Learned estimates of DFT results for real and hypothetical materials (not simulated directly)

Compound  Symmetry  Theory  Remark  Predicted energy band gap [eV]
orthorhombic Rb2BaGeSe4  No. 19  ML-HSE06  -  2.92
AcYO2F2  R3m  ML-HSE06  -  6.05
monoclinic NbMoSn2 intermetallic  No. 12  ML-HSE06  -  0.00
triclinic Fe7In(PO4)8  No. 1  ML-HSE06  -  4.40
tetragonal La4Ag5PdRu6Pt3  No. 99  ML-HSE06  -  0.00
Ba16Ag8Sc7NdO32  I4/mmm  ML-HSE06  4f levels left out  3.19
cubic cadmium palladium telluride Cd16PdTe16  No. 217  ML-HSE06  -  1.18
H6C5IN3O2  Cmcm  ML-HSE06  -  3.40